According to ML-r2SCAN and r2SCAN+rVV10, Cs2InSe2I [P-4m2] has a static relative permittivity of 7.
At the ML-optB86b-vdW level, LuHf7O16 [Fm-3m] shows a formation energy per atom of -3.5 eV/atom.
According to ML-r2SCAN, ZnNi₃Y₄ [Pmm2, #25] has a plasma frequency of 3.4 eV.
At the ML-r2SCAN+rVV10 level, AuMgLaP₂ [P3m1, #156] shows an elastic shear modulus of 40 GPa.
At the ML-r2SCAN level, WPt₂Pd₄Cu₅ [P4/mmm, #123] shows a plasma frequency of 4.7 eV.
At the ML-r2SCAN+rVV10 level, Hg₂CdLi₆Te₄Se₂ [I4̄2d, #122] shows a hole effective mass of 0.7 m_0.
According to ML-r2SCAN+rVV10, Cs₃K₂RbF₆ [C2/m, #12] has a predicted bandgap energy of 6.3 eV.
At the ML-r2SCAN level, amorphous Si₀.₃₉Sr₀.₃₃Sc₀.₁₉Ta₀.₀₉O₁.₃N₀.₂₁ (remark: a learned potential made the glass) shows a formation energy of -3.0 eV/atom.
According to an ML model of the study of adsorption in HSE06 (starting from r2SCAN's structures), SnZnCuNi (110) [F4̄3m, #216] has a ΔE_N* (HSE06) of 1.1 eV.
At the ML-r2SCAN level, the (001) surface of BaGaH5 [P212121] shows a surface energy σ of 0.3 J/m^2.
According to ML-r2SCAN, the (011) surface of GdIn2 [Imma] has a r2SCAN-calculated hydrogen adsorption energy ΔE_H of -0.2 eV.
According to ML-HSE06, Te at the F position (Te(F)) in AgSr₂F₇ [P1̄, #2] (remark: further charges may be stable) has an acceptor ionization energy (0/-1) of 2.7 eV.
At the ML-r2SCAN level, amorphous Nb₂O₅-doped SiO₂ (1.5 mol% Nb₂O₅) (remark: a learned potential made the glass) shows a predicted bandgap energy with band tails included of 4.6 eV.
At the ML-r2SCAN level, amorphous La₂O₃-Al₂O₃-B₂O₃-SiO₂ (molar ratio 24.6:20.5:18.9:36.1) (remark: a learned potential made the glass) shows a static dielectric constant of 11.
At the ML-r2SCAN+rVV10 level, C₆H₁₈MnN₄Se₃Sn [P1̄, #2] shows a hole effective mass of 10 m_0.
At the ML-HSE06 level, TiTe (110) [F4̄3m, #216] (from the bulk band edges) shows a valence band maximum below the vacuum level of 4.9 eV.